Formula	Symmetry	Theory	Polaronic electron mass [m_e]
Mg(ClO4)2·2H2O	C2/m	ML-r²SCAN+rVV10 and r²SCAN	1.10
orthorhombic Au2(SeO3)2(SeO4)	No. 36	ML-r²SCAN+rVV10 and r²SCAN	0.74
cubic SnIn6Ga2O8	No. 225	ML-r2SCAN meta-GGA	0.213
monoclinic Mg(BF4)2 (magnesium fluoroborate)	No. 15	ML-r²SCAN+rVV10 and r²SCAN	1.71
NdCoO3	Pnma	ML-r²SCAN+U	1.85
rhombohedral NaLuSe2	No. 166	ML-r²SCAN+rVV10 and r²SCAN	0.67
trigonal GaAsSe4	No. 152	ML-r2SCAN meta-GGA	0.79
triclinic BaSi7P10	No. 1	ML-r2SCAN meta-GGA	0.42
orthorhombic RaMgH4	No. 36	ML-r2SCAN meta-GGA	1.04
monoclinic Ba2Li2Sm2ZnSe7	No. 13	ML-r²SCAN+rVV10 and r²SCAN	0.79
monoclinic NaAlCuCl5	No. 12	ML-r2SCAN meta-GGA	0.88
rhombohedral NaSr3SbO6	No. 167	ML-r2SCAN meta-GGA	0.59
cubic Ca4V6B2SO25	No. 197	ML-r2SCAN meta-GGA	14.0
tetragonal Sn2InP	No. 122	ML-r2SCAN meta-GGA	0.0380
monoclinic C2TeO2	No. 12	ML-r²SCAN+rVV10 and r²SCAN	2.30
NaIn3GeS7	P63	ML-r2SCAN meta-GGA	0.329
orthorhombic MgGa2S4 (magnesium gallium sulfide)	No. 70	ML-r2SCAN meta-GGA	0.44
CaSnO3	Pnma	ML-r2SCAN meta-GGA	0.59
orthorhombic IrAlO4	No. 63	ML-r2SCAN meta-GGA	2.90
rhombohedral CaBi2TiO6	No. 146	ML-r2SCAN meta-GGA	3.69
monoclinic Ag2In2Se3Te	No. 9	ML-r²SCAN+rVV10 and r²SCAN	0.066
tetragonal LaGdCu7Br7Cl6	No. 82	ML-r²SCAN+rVV10 and r²SCAN	6.7
orthorhombic Na2NbTeO6	No. 34	ML-r2SCAN meta-GGA	1.63
rhombohedral Ca2HfSnO6	No. 146	ML-r2SCAN meta-GGA	0.72